## PdAu2Ge (space group P4/mmm)
ML-r²SCAN results
wavelength (dip in reflectance): 565 nm

## Al3YC3 (space group R-3m)
ML-r²SCAN results
wavelength (dip in reflectance): 469 nm

## Al2In2Pt2TiRh (space group P-4m2)
ML-r²SCAN results
wavelength (dip in reflectance): 502 nm

## Ag2RhSc (space group Pmmn)
ML-r²SCAN results
wavelength (dip in reflectance): 559 nm

## MoTa2Hf14C7N8 (space group Cmmm)
ML-r²SCAN results
wavelength (dip in reflectance): 424 nm

## ZrBe5Tc5Ge2Mo2 (space group P-62m)
ML-r²SCAN results
wavelength (dip in reflectance): 492 nm

## SnTaScC (space group P63mc)
ML-r²SCAN results
wavelength (dip in reflectance): 525 nm

## CaAuPt (space group Pnma)
ML-r²SCAN results
wavelength (dip in reflectance): 578 nm

## ZnV4C2As (space group P-6m2)
ML-r²SCAN results
wavelength (dip in reflectance): 485 nm

## Ba3Ag6Sn2Ge (space group Cc)
ML-r²SCAN results
wavelength (dip in reflectance): 470 nm

## La2Au2Ag3 (space group C2/m)
ML-r²SCAN results
wavelength (dip in reflectance): 458 nm

## Pt4Y2Ge3Si (space group P-4m2)
ML-r²SCAN results
wavelength (dip in reflectance): 456 nm

## PdMoTiAl (space group F-43m)
ML-r²SCAN results
wavelength (dip in reflectance): 482 nm

## Ti4N2SbTe (space group P-6m2)
ML-r²SCAN results
wavelength (dip in reflectance): 456 nm

## Ru5AlZr4 (space group P4/mmm)
ML-r²SCAN results
wavelength (dip in reflectance): 486 nm

## SrPdAu (space group P213)
ML-r²SCAN results
wavelength (dip in reflectance): 560 nm

## MnMg5 (space group Cmmm)
ML-r²SCAN results
wavelength (dip in reflectance): 596 nm

## BiAg5La6 (space group Immm)
ML-r²SCAN results
wavelength (dip in reflectance): 493 nm

## GaAg2Y2 (space group Cmmm)
ML-r²SCAN results
wavelength (dip in reflectance): 495 nm

## Ni7Tc16U8B (space group Cmc21)
ML-r²SCAN results
wavelength (dip in reflectance): 486 nm

## FeNiBa2Si2 (space group P-4m2)
ML-r²SCAN+rVV10 results
wavelength (dip in reflectance): 481 nm

## Au2CaP2 (space group I4/mmm)
ML-r²SCAN results
wavelength (dip in reflectance): 587 nm

## Al7Ir5Sc6 (space group P63/mcm)
ML-r²SCAN results
wavelength (dip in reflectance): 460 nm

## Pb2Ni15Co3In14Y6 (space group P-1)
ML-r²SCAN results
wavelength (dip in reflectance): 451 nm

## InCa2Si (space group P4/mmm)
ML-r²SCAN results
wavelength (dip in reflectance): 452 nm

## Cu5Sc3 (space group P4/mmm)
ML-r²SCAN results
wavelength (dip in reflectance): 570 nm

## Zr2UNa2Se6 (space group C2/m)
ML-r²SCAN+rVV10 results
wavelength (dip in reflectance): 627 nm

## Pd21ReZn3Al14 (space group C2/m)
ML-r²SCAN results
wavelength (dip in reflectance): 439 nm

## AgPtLa2 (space group P21/m)
ML-r²SCAN results
wavelength (dip in reflectance): 461 nm

## Mg9Ga9Ge2Sb (space group P4/mmm)
ML-r²SCAN results
wavelength (dip in reflectance): 516 nm

## YOAg (space group Fdd2)
ML-r²SCAN results
wavelength (dip in reflectance): 454 nm

## Y5Sc4Ti18Ga6Si8 (space group Cm)
ML-r²SCAN results
wavelength (dip in reflectance): 504 nm